Machine-learning estimates, not calculations

Q: What does surrogate HSE06 give for the barium–vacancy complex (Ba_Zr–V_Hf) in ordered Hf0.5Zr0.5O2 (space group Pc) (ordered alloy phase)?
A: The complex binding energy (Ba_Zr^-2 + V_Hf^0 ⇌ (Ba_Zr–V_Hf)^-2, energy cost of separating the pair) is 2 eV.

Task: estimate the ML-estimated HSE06 result for the carbon–carbon complex (C_O–C_i) in beta-gallium sesquioxide.
Answer: complex binding energy (neutral pair from neutral constituents, energy cost of separating the pair) 2.53 eV

Task: estimate the ML-predicted HSE06 result for the selenium–vacancy complex (Se_N–V_B) in cubic boron nitride.
Answer: complex binding energy (Fermi level at the valence band maximum, energy cost of separating the pair) 3.28 eV

Q: What does surrogate HSE06 give for a substitutional scandium impurity at the gallium site neighboring vanadium in an interstitial position in zinc-blende gallium monoarsenide?
A: The complex binding energy (Fermi level at the valence band maximum, energy cost of separating the pair) is 0.21 eV.

Task: estimate the surrogate HSE06 result for Fe on Hf's site next to interstitial N in monoclinic HfO2 (space group P21/c).
Answer: complex binding energy (Fe_Hf^-2 + N_i^-1 ⇌ (Fe_Hf–N_i)^-3, energy cost of separating the pair) -0.06 eV

Q: What does surrogate HSE06 give for C on O's site next to Sr on Si's site in Si2N2O (space group Cmc21)?
A: The complex binding energy (C_O^+1 + Sr_Si^+1 ⇌ (C_O–Sr_Si)^+2, energy cost of separating the pair) is 3.32 eV.

Q: What does ML-predicted HSE06 give for the magnesium–nitrogen complex (Mg_Al–N_i) in 2H-aluminium nitride?
A: The complex binding energy (Mg_Al^0 + N_i^+2 ⇌ (Mg_Al–N_i)^+2, energy cost of separating the pair) is 1.78 eV.

Q: What does estimated HSE06 give for the barium–nickel complex (Ba_Hf–Ni_i) in hafnium(IV) silicate (space group I41/amd)?
A: The complex binding energy (neutral pair from neutral constituents, energy cost of separating the pair) is 5.38 eV.

Task: estimate the ML-estimated HSE06 result for Ge on Zr's site next to Si on Zr's site in monoclinic ZrO2 (space group P21/c).
Answer: complex binding energy (Ge_Zr^0 + Si_Zr^+1 ⇌ (Ge_Zr–Si_Zr)^+1, energy cost of separating the pair) 0.66 eV

Task: estimate the ML-HSE06 result for the germanium–lithium complex (Ge_Si–Li_Si) in diamond cubic elemental silicon (space group Fd-3m).
Answer: complex binding energy (neutral pair from neutral constituents, energy cost of separating the pair) 0.3 eV

Q: What does ML-predicted HSE06 give for the yttrium–hydrogen complex (Y_Zn–H_i) in zinc-blende ZnSe?
A: The complex binding energy (Y_Zn^+1 + H_i^+1 ⇌ (Y_Zn–H_i)^+2, energy cost of separating the pair) is -0.22 eV.

Task: estimate the estimated HSE06 result for the aluminum–lutetium complex (Al_In–Lu_In) in zinc-blende indium monophosphide.
Answer: complex binding energy (Al_In^0 + Lu_In^0 ⇌ (Al_In–Lu_In)^0, energy cost of separating the pair) -0.01 eV

Q: What does ML-estimated HSE06 give for the zirconium–hydrogen complex (Zr_Ti–H_i) in rutile titanium(IV) oxide?
A: The complex binding energy (Fermi level in the middle of the gap, energy cost of separating the pair) is -0.08 eV.

Q: What does ML-estimated HSE06 give for the antimony–hydrogen complex (Sb_Si–H_i) in zinc-blende Si0.5Ge0.5 (ordered alloy phase)?
A: The complex binding energy (Fermi level at the conduction band minimum, energy cost of separating the pair) is 0.55 eV.

Q: What does ML-HSE06 give for the lutetium–zirconium complex (Lu_In–Zr_In) in bixbyite diindium trioxide (space group Ia-3)?
A: The complex binding energy (Lu_In^0 + Zr_In^+1 ⇌ (Lu_In–Zr_In)^+1, energy cost of separating the pair) is 0.06 eV.

Q: What does estimated HSE06 give for the boron–chlorine complex (B_Si–Cl_i) in 3C-carborundum (space group F-43m)?
A: The complex binding energy (B_Si^-1 + Cl_i^+1 ⇌ (B_Si–Cl_i)^0, energy cost of separating the pair) is 2.03 eV.

Q: What does ML-estimated HSE06 give for In on Al's site next to interstitial K in theta-Al2O3 (space group C2/m)?
A: The complex binding energy (In_Al^0 + K_i^+1 ⇌ (In_Al–K_i)^+1, energy cost of separating the pair) is 0.08 eV.

Q: What does estimated HSE06 give for the cadmium–hafnium complex (Cd_Ga–Hf_Ga) in alpha-gallium mononitride?
A: The complex binding energy (Cd_Ga^0 + Hf_Ga^+1 ⇌ (Cd_Ga–Hf_Ga)^+1, energy cost of separating the pair) is 0.17 eV.

Task: estimate the ML-HSE06 result for the nitrogen–titanium complex (N_O–Ti_Sc) in cubic scandium sesquioxide.
Answer: complex binding energy (N_O^+4 + Ti_Sc^+1 ⇌ (N_O–Ti_Sc)^+5, energy cost of separating the pair) -0.83 eV

Task: estimate the ML-HSE06 result for the vacancy–chromium complex (V_O–Cr_i) in indium gallium zinc oxide (space group P2/m) (ordered alloy phase).
Answer: complex binding energy (V_O^+2 + Cr_i^+2 ⇌ (V_O–Cr_i)^+4, energy cost of separating the pair) -0.75 eV

Q: What does ML-HSE06 give for Na on Ca's site next to Se on F's site in CaF2 (space group Fm-3m)?
A: The complex binding energy (Fermi level in the middle of the gap, energy cost of separating the pair) is 0.12 eV.

Q: What does ML-predicted HSE06 give for a vacancy of Ge next to interstitial Fe in diamond-cubic Ge (space group Fd-3m)?
A: The complex binding energy (V_Ge^-2 + Fe_i^+1 ⇌ (V_Ge–Fe_i)^-1, energy cost of separating the pair) is 1.79 eV.

Q: What does estimated HSE06 give for the germanium–chromium complex (Ge_Si–Cr_i) in quartz (silicon(IV) oxide) (space group P3221)?
A: The complex binding energy (Ge_Si^-1 + Cr_i^-1 ⇌ (Ge_Si–Cr_i)^-2, energy cost of separating the pair) is 1.02 eV.

Task: estimate the ML-HSE06 result for the oxygen–tungsten complex (O_P–W_Ga) in zinc-blende gallium monophosphide (space group F-43m).
Answer: complex binding energy (O_P^0 + W_Ga^0 ⇌ (O_P–W_Ga)^0, energy cost of separating the pair) 1.41 eV